{"compound": "Ni2ScY", "space_group": "P4/mmm", "system": "(110) surface plane", "method": "ML-r²SCAN", "work function φ [eV]": 3.28}